Machine-learning estimates, not calculations

orthorhombic HfSi2(021)/cubic MgS(100) junction / estimated r2SCAN+rVV10 (remark: this method failed a lab check: work of separation) / ideal work of separation (W_sep) 0.4 J m-2
P63/mmc CuScO2(11-20) on Pm-3m PbTiO3(110) / estimated r2SCAN+rVV10 / ideal work of separation (W_sep) 1.58 J m-2
tetragonal Nb4O5(201)/cubic YZn(111) junction / estimated r2SCAN+rVV10 / ideal work of separation (W_sep) 2.17 J m-2
hexagonal SrPd5(11-21)/Cu3Au-type VIr3(111) junction / estimated r2SCAN+rVV10 / ideal work of separation (W_sep) 3.66 J m-2